Neural-network predictions

When BaSiP2 (Ia-3, no. 206) is calculated with ML-r2SCAN, averaged at 300 K, over all directions, the average effective mass of holes is 0.91 m_0.
We ran ML-DFT (r2SCAN) on RuSeO (P213, no. 198) and found that its effective mass of a hole (m*_h) is 2.10 m_0.
We ran ML-r2SCAN+rVV10 on CsMgRhF6 (P312) and found that its effective mass of a hole (m*_h) is 33 m_0.
We ran ML-DFT (r2SCAN) on K2AlO3 (P63/mcm, no. 193) and found that its effective mass of a hole (m*_h) is 4.6 m_0.
When Ca3In4O9 (Cmm2, no. 35) is calculated with ML-DFT (r2SCAN), the effective mass of a hole (m*_h) is 3.4 m_0.
We ran ML-r2SCAN+U on Ni2HfO4 (Cmcm, no. 63) and found that its effective mass of a hole (m*_h) is 2.22 m_0.
When NaSrCaGeN3 (C2/c, no. 15) is calculated with ML-DFT (r2SCAN), the effective mass of a hole (m*_h) is 1.80 m_0.
When Li2Hf2TiAg4Se9 (R3m, no. 160) is calculated with ML-r2SCAN+rVV10, the effective mass of a hole (m*_h) is 0.49 m_0.
When Be2ICl3 (Cm, no. 8) is calculated with ML-r2SCAN+rVV10, the effective mass of a hole (m*_h) is 3.7 m_0.
We ran ML-hybrid DFT (HSE06) on NbO(AsO4) (P4/n, no. 85) and found that its effective mass of a hole (m*_h) is 3.22 m_0.
We ran ML-DFT (r2SCAN) on CsNa2CdH5 (I4/mcm, no. 140) and found that its effective mass of a hole (m*_h) is 1.13 m_0.
When HfF4·3H2O (P21/c) is calculated with ML-r2SCAN+rVV10, the effective mass of a hole (m*_h) is 18.4 m_0.
When Cs2HfBr6 (Fm-3m) is calculated with ML-r2SCAN+rVV10, the effective mass of a hole (m*_h) is 1.67 m_0.
We ran ML-r2SCAN+U+rVV10 on Li5VCl8 (Cmmm) and found that its effective mass of a hole (m*_h) is 8.4 m_0.
We ran ML-DFT (r2SCAN) on K3Li2BiO6 (P-1) and found that its effective mass of a hole (m*_h) is 9.3 m_0.
When RbIrP2O7 (P-1, no. 2) is calculated with ML-r2SCAN+U, the effective mass of a hole (m*_h) is 4.0 m_0.
When Cr2(SiO4)3 (P21/c) is calculated with ML-r2SCAN+U, the effective mass of a hole (m*_h) is 10.0 m_0.
When Bi3ScO6 (R-3, no. 148) is calculated with ML-r2SCAN+rVV10, the effective mass of a hole (m*_h) is 2.22 m_0.
We ran ML-r2SCAN+U on Cs2MgCoF6 (P4/mmm, no. 123) and found that its effective mass of a hole (m*_h) is 26.8 m_0.
When Tl2CoU2S6 (C2/m, no. 12) is calculated with ML-r2SCAN+rVV10, the effective mass of a hole (m*_h) is 5.4 m_0.
When Cr5InSe3S5 (R3) is calculated with ML-DFT (r2SCAN), the effective mass of a hole (m*_h) is 2.06 m_0.
When SrYAgSe2S (Cmcm, no. 63) is calculated with ML-DFT (r2SCAN), the effective mass of a hole (m*_h) is 0.82 m_0.
We ran ML-r2SCAN, without spin-orbit coupling, averaged at 300 K, over all directions on Li3LaS3 (R-3, no. 148) and found that its average effective mass of holes is 1.70 m_0.
When Ca2ScTiO6 (P1) is calculated with ML-r2SCAN+U, the effective mass of a hole (m*_h) is 4.9 m_0.
We ran ML-r2SCAN+rVV10 on Al5As4P (I-4m2, no. 119) and found that its effective mass of a hole (m*_h) is 0.57 m_0.
When Cs3LiPtO4 (C2/c, no. 15) is calculated with ML-DFT (r2SCAN), the effective mass of a hole (m*_h) is 13.7 m_0.
We ran ML-r2SCAN+U on MoSi2S6 (C2/c, no. 15) and found that its effective mass of a hole (m*_h) is 2.60 m_0.
When PbSbTeSeI (P321, no. 150) is calculated with ML-r2SCAN+rVV10, the effective mass of a hole (m*_h) is 0.46 m_0.
When MnGa3O6 (C2/c) is calculated with ML-DFT (r2SCAN), the effective mass of a hole (m*_h) is 7.3 m_0.
We ran ML-r2SCAN+rVV10 on Yb2EuH21C9O24 (P-1) and found that its effective mass of a hole (m*_h) is 13.6 m_0.
We ran ML-r2SCAN+rVV10 on CH3NdO7Si (P43, no. 78) and found that its effective mass of a hole (m*_h) is 6.3 m_0.
We ran ML-r2SCAN+U+rVV10 on CaMnCl4 (P2/c, no. 13) and found that its effective mass of a hole (m*_h) is 5.7 m_0.